Crystal; Symmetry; System; Theory; Remark; Result
KICl4; I4/mcm; -; ML-r2SCAN+rVV10; without LO-TO splitting; highest Γ-point phonon frequency 291 cm-1
SiO2/HfO2 (amorphous, oxide dipole layer with Tm/Ge = 75/25); -; -; ML-r2SCAN; "a learned potential made the glass; this method failed a lab check; the HfO2 is largely crystalline"; ΔVT -0.220 V
As dissolved in Pt at 550 K; -; -; ML-r2SCAN; -; ΔG_seg (bulk → GB) -0.72 eV
Ti4B2CO; P-3m1; -; ML-r2SCAN; -; Drude plasma frequency 3.01 eV
Mg2Ga3MoO9; P-1; -; ML-HSE06; -; electronic part of the relative permittivity (εel) 3.92
amorphous Si60H27N13 at 2.247 g/cm³; -; -; ML-r2SCAN+rVV10; a learned potential made the glass; Young modulus 97 GPa
Ca2HgAs2; Cmc2_1; As_i, optimal growth conditions for forming the defect; ML-r2SCAN+rVV10 with HSE06 band edges; further charges may be stable; energy of defect formation with the Fermi level at the gap centre 1.66 eV
film of VIr on GaN(0001); -; -; ML-r2SCAN; -; interface energy 1.09 J m-2